Calculated results with some random noise added

* 4H-SiC (#186), Mg-on-Si substitution complexed with a B-on-Si substitution: approximate DFT-HSE06 (remark: B_Si–Mg_Si can rearrange into a lower defect) binding energy (positive if they attract) (B_Si(-1) + Mg_Si(+1) → B_Si–Mg_Si(0)) 0.14 eV